Task: estimate the ML-r2SCAN+rVV10 result for the ScNi2(100)/lanthanum oxyselenide (0001) interface.
Answer: interface dipole 1.6 eV

Q: What does ML-r2SCAN+rVV10 give for the zirconium nitride (100)/zinc selenide (100) interface?
A: The interface dipole is -1.7 eV.

Q: What does ML-r2SCAN+rVV10 give for the Bi2Al4O9(010)/thorium silicate (110) interface?
A: The interface dipole is -1.2 eV.

Q: What does ML-r2SCAN+rVV10 give for the calcium oxide (100)/potassium triniobate (110) (C2/c) interface?
A: The interface dipole is -1.4 eV.

Task: estimate the ML-r2SCAN+rVV10 result for Fm-3m KBr(100) on F-43m ZnTe(110).
Answer: interface dipole -0.9 eV

Q: What does ML-r2SCAN+rVV10 give for the rhombohedral gallium oxide (0001)/lead zirconate (001) interface?
A: The interface dipole is 0.9 eV.

Q: What does ML-r2SCAN+rVV10 give for Aea2 Si2CN4(100) on C2/m Al2O3(100), fit 2?
A: The interface dipole is 1.1 eV.

Q: What does ML-r2SCAN+rVV10 give for F-43m NdPdBi(110) on P-3m1 La2O3(01-11)?
A: The interface dipole is 1.2 eV.